Surrogate-model predictions for real and hypothetical materials (not simulated directly)

bilayer Ti2SbTe2 by ML-r2SCAN+rVV10 (remark: this method failed a lab check) → separation work 0.382 J/m^2
Ba3CaMo2F9 in No. 4, at 300 K by ML-r2SCAN+U → lattice contribution to thermal conductivity in the isotopically pure limit 0.96 W m⁻¹ K⁻¹